Rough figures, taken from calculations and perturbed at random

Within approximate HSE06 hybrid DFT, a Fᵢ-Ge_{Si} pair in alpha-quartz SiO₂ (#154) (remark: Ge_Si–F_i(+1) can rearrange into a lower defect; Ge_Si–F_i can rearrange into a lower defect; F_i(+1) can rearrange into a lower defect; F_i can rearrange into a lower defect) is found to have an E_bind (energy released on pairing) for (Ge_{Si}–Fᵢ) (q = +1) from Ge_{Si} (q = 0) + Fᵢ (q = +1) of -0.42 eV.

A Zr_{Hf}-Si_{Hf} pair in m-HfO₂ was studied in approximate HSE06 hybrid DFT, where its E_bind (energy released on pairing) for (Si_{Hf}–Zr_{Hf}) (q = 0) from Si_{Hf} (q = 0) + Zr_{Hf} (q = 0) equals 0.13 eV.

Within approximate HSE06 hybrid DFT, a Hᵢ-Be_{Ga} pair in wurtzite GaN is found to have an E_bind (energy released on pairing) for E_F at the VBM of 1.47 eV.

A Crᵢ-Sn_{Si} pair in Si-I was studied in approximate HSE06 hybrid DFT, where its E_bind (energy released on pairing) for E_F at the VBM equals -0.46 eV.

Within approximate HSE06 hybrid DFT, a Ti_{Hf}-Sr_{Hf} pair in ordered Hf₀.₅Zr₀.₅O₂ (#7) (ordered alloy) is found to have an E_bind (energy released on pairing) for E_F at the CBM of -0.28 eV.